Estimates, from a fitted model

Columns: ML-estimated bulk modulus [GPa]; ML-estimated total thermal conductivity [W/m·K]; ML-estimated melting temperature T_m [K]
C₅Co₂: 230 30.4 1600
CeSiTb₃: 48 1.19 1500
Si₀.₀₅C₀.₉₅: 360 502 2100
CuF: 62 2.26 870
TlIn₀.₈₅Al₀.₁₅Te₂: 21 0.382 990
HNb: 180 48.1 1500
RhAgS₂ (space group I4̄2d): 90 2.70 1300
GaMn₂SiNO₇: 90 1.96 1300